| Crystal | Method | Remark | Density [g/cm³] |
|---|---|---|---|
| melt-quenched amorphous Si₀.₆₈Ti₀.₃₂O₀.₃₆₄N₁.₀₉₁ | ML-r2SCAN+rVV10 | a learned potential made the glass | 3.30 |
| melt-quenched amorphous Lu₁₈In₁₆Se₆₆ | ML-r2SCAN+rVV10 | a learned potential made the glass | 6.36 |
| melt-quenched amorphous Ga₂₀Ge₁₇Te₆₃ | ML-r2SCAN+rVV10 | a learned potential made the glass | 5.36 |
| melt-quenched amorphous 82.4SnO₂-12.9In₂O₃-4.7Ga₂O₃ (mol%) | ML-r2SCAN+rVV10 | a learned potential made the glass | 6.58 |